Formula	Functional	Dipole-induced potential shift at the interface [eV]
P63/mmc Nd(0001) on P-1 CaGe2O5(010)	ML-r2SCAN+rVV10	-1.2
Ru(0001) (P6₃/mmc) on a CdCN₂(011̄2) (R3̄m) substrate	ML-r2SCAN+rVV10	1.3
Mo(100) (Im3̄m) on a MoS₂(0001) (R3m) substrate	ML-r2SCAN+rVV10	-0.9
LiF(100) (Fm3̄m) on a Cu₃NbS₄(100) (P4̄3m) substrate	ML-r2SCAN+rVV10	-0.4
Pnma CaSc2O4(101) on P63/mmc MoTe2(0001)	ML-r2SCAN+rVV10	0.0
LaCrO₃(110) (Pnma) on a SnO₂(101) (P4₂/mnm) substrate	ML-r2SCAN+rVV10	-2.0
ThSe₂(100) (Pnma) on an In₂Ge₂O₇(010) (C2/m) substrate	ML-r2SCAN+rVV10	0.5
BaAgP(101̄0) (P6₃/mmc) on a SiO₂(011̄1) (P3₂21) substrate, fit 2	ML-r2SCAN+rVV10	-2.2